## GeSb2Te4(0001) covered by PtTe2(0001)
ML-r2SCAN+rVV10 with HSE06 band edges results
remark: this method failed a lab check
n-type SBH: 0.0 eV

## TaN(10-10) [P-62m]/ScRh3(100)
ML-r2SCAN+rVV10 results
remark: this method failed a lab check
W_sep: 4.7 J/m²

## (20-1) BaBi4Se7S surface (P2, No. 3), from the bulk band edges
ML-r2SCAN+rVV10 results
ionization potential: 5.2 eV

## YSiHBrF3 (Cmcm, No. 63)
ML-r2SCAN meta-GGA results
predicted band gap E_g: 2.8 eV

## Pb3O2(TeO3) (Cmc2_1, No. 36), (100) facet
ML-r2SCAN meta-GGA results
ionization potential: 5.4 eV

## HgGa2SiAs4 (I-42m, No. 121), gallium-on-mercury antisite (GaHg)
ML-HSE06 hybrid DFT results
remark: further charges may be stable
trap level E_t − E_v (+/0): 1.0 eV

## P-3m1 CaMg2N2(0001) on P42/mnm SnO2(110)
ML-r2SCAN+rVV10 with HSE06 band edges results
hole barrier from the film into the substrate: 2.9 eV

## Rh6In2C (P4/mmm, No. 123)
ML-r2SCAN meta-GGA results
ΔE_f: -0.2 eV/atom

## K2HfI6 (C2/m, No. 12)
ML-r2SCAN+rVV10 results
remark: without LO-TO splitting
maximum zone-center phonon frequency (no LO-TO splitting): 171 cm-1

## TiAl(101) deposited on PtCoO2(01−12) (delafossite type)
ML-r2SCAN+rVV10 results
remark: this method failed a lab check
W_sep: 3.8 J/m²

## GaSb/Al0.5Ga0.5As0.5625Sb0.4375 on GaSb(001)
ML-HSE06 with spin–orbit coupling results
remark: this method failed a lab check
electron barrier from the first layer into the second layer: 0.0 eV

## NiO2 (P-3m1), Pm on Ni's site
ML-HSE06 hybrid DFT results
remark: further charges may be stable; 4f levels left out
trap level E_t − E_v (0/−): 1.4 eV

## In0.5625Ga0.4375As0.9375P0.0625–Cd0.375Zn0.625Se heterointerface, strained to InP (110)
ML-HSE06 with spin–orbit coupling results
remark: this method failed a lab check
electron barrier from the first layer into the second layer: 0.2 eV

## HgBe3S4 (Pmn21)
ML-r2SCAN+rVV10 results
remark: without LO-TO splitting
maximum zone-center phonon frequency (no LO-TO splitting): 620 cm-1

## P-4m2 Ga2AsP(100) [zincblende (110)] on F-43m ZnS(110)
ML-r2SCAN+rVV10 with HSE06 band edges results
hole barrier from the film into the substrate: 1.4 eV

## amorphous Si89Fe11 oxide
ML-r2SCAN+rVV10 results
remark: a learned potential made the glass
E-modulus: 67 GPa

## YSc2As3 (Immm, No. 71)
ML-r2SCAN meta-GGA results
predicted band gap E_g: 0.0 eV

## Cs2Li3GeP3 (Pnma, No. 62)
ML-HSE06 hybrid DFT results
predicted band gap E_g: 1.5 eV

## GdScO3(001)/Al(111)
ML-r2SCAN+rVV10 results
remark: this method failed a lab check
W_sep: 1.7 J/m²

## Al (Fm-3m), dilute Mo solute
ML-r2SCAN meta-GGA results
solution energy E_sol (elemental solute reference): -0.9 eV

## InAlAs2(110) contacted by TaCo2Ga
ML-r2SCAN meta-GGA results
interfacial energy γ: 1.6 J/m²

## MgBr2 (magnesium bromide) (P-31m, No. 162)
ML-r2SCAN meta-GGA results
ε_∞: 3.2

## amorphous Si0.34Y0.33Al0.17B0.16O1.67
ML-r2SCAN with HSE06's shift results
remark: a learned potential made the glass; this method failed a lab check
predicted optical band gap E_g from the Tauc plot: 6.4 eV

## body-centered tetragonal indium, dilute Ti impurity
ML-r2SCAN meta-GGA results
solution energy E_sol (elemental solute reference): 0.3 eV

## BeSiAsP (I2_12_12_1, No. 24), chromium on the beryllium site (CrBe)
ML-r2SCAN with HSE06 band edges results
remark: further charges may be stable
trap level E_t − E_v (+/0): 0.7 eV

## HfCuGe (I4/mmm, No. 139), Cu–Ge antisite pair, charge: 0
ML-r2SCAN meta-GGA results
formation energy of a close antisite pair: 1.8 eV

## (10-13) Mg7Zn4 surface (P-6m2, No. 187)
ML-r2SCAN meta-GGA results
γ_surf: 0.8 J/m²

## (10-2) Cr3FeP4 surface (Pm, No. 6)
ML-RPBE results
DFT-RPBE adsorption energy E_ads of N: -0.1 eV

## CaSe2 (P6_3/mmc, No. 194)
ML-r2SCAN, without spin-orbit coupling, over all directions results
m_e*: 0.4 m₀

## Tl2HgPaBr6 (P1, No. 1)
ML-r2SCAN+rVV10 results
hole effective mass m_h*: 20 m₀

## SrTcAg6I2F12 (P2_1/c, No. 14)
ML-r2SCAN meta-GGA results
hole effective mass m_h*: 2.6 m₀

## Ag2ZnGeTe4 (I-42m), Ag and Zn on each other's sites, charge: 0
ML-r2SCAN+rVV10 results
formation energy of a close antisite pair: 0.1 eV